Machine-learning estimates, not calculations

1. P-6m2 MoP(0001) on Pnma CoB(001): estimated r²SCAN+rVV10 work of separation 5.07 J/m²
2. Pm-3m YZn(100) on Fm-3m TbN(100): estimated r²SCAN+rVV10 (remark: this method failed a lab check: work of separation) work of separation 2.63 J/m²
3. Fm-3m PtIn2(110)/Cmcm zirconium monosilicide (001): estimated r²SCAN+rVV10 work of separation 2.18 J/m²
4. Pnma TiSi(001) on Pm-3m LuMg(100): estimated r²SCAN+rVV10 work of separation 2.72 J/m²
5. Im-3m Nb(110) on Fm-3m NiSi2(111): estimated r²SCAN+rVV10 work of separation 3.7 J/m²
6. strontium(001) on top of B-ended yttrium diboride (0001) (aluminium diboride structure): estimated r²SCAN+rVV10 (remark: this method has passed no lab check, and failed one on pairs that react) work of separation 2.9 J/m²
7. R-3 CaPdF6(01-12)/P21 HZO(10-2) [ferroelectric hafnia (210)]: estimated r²SCAN+rVV10 work of separation 0.98 J/m²
8. Pm-3m NiAl(110) on P63/mmc Zr2InN(0001): estimated r²SCAN+rVV10 work of separation 4.09 J/m²